Ga₂GeS₃ [P1̄] was studied in ML-r2SCAN+rVV10, where its estimated dE_g^dir/d ln V equals 1.1 eV. Within ML-DFT (r2SCAN), Sr₈Sb₁₀O₂₇ [R3̄] is found to have a density ρ of 5.9 g/cm3. PdPbGe [P2₁3] was studied in ML-DFT (r2SCAN), where its inverse volume compressibility equals 81 GPa. BaV2AgPd2Rh3 [I4/mmm] was studied in ML-DFT (r2SCAN), where its opaque-surface solar absorptance α_sol equals 40 %. Within ML-hybrid DFT (HSE06), HoTa₂AsO₉ [R3m] (remark: 4f levels left out) is found to have an estimated minimum direct band gap with spin-orbit coupling of 5.0 eV. KMnBi [P31m] was studied in ML-r2SCAN+rVV10 shifted to the HSE06 gap, where its c-axis refractive index at 589 nm equals 3.3. a Fm3̄m GeTe(100)/P3̄m1 BaMg₂Sb₂(0001) stack was studied in ML-r2SCAN+rVV10, where its shortest film–substrate distance equals 2.8 Å. Within ML-r2SCAN+rVV10 with HSE06 band edges, Fm-3m Na2Te(111) on P4/nmm BaHI(001) is found to have an electron barrier from BaHI into Na₂Te of 0.3 eV.